Estimated by a model fitted to DFT

| Compound | Method | Work of separation [J/m²] |
|---|---|---|
| P4/mmm FePt(100) on I4/m Nb4N5(001) | ML-r²SCAN+rVV10 | 2.8 |
| ScGe (001) grown on La2BiO2 (101) | ML-r²SCAN+rVV10 | 1.4 |
| AgIn5Se8 (001) grown on rhombohedral CuAlO2 (01-12) | ML-r²SCAN+rVV10 | 0.5 |
| LaPd3 (110) grown on Ag (100) | ML-r²SCAN+rVV10 | 2.6 |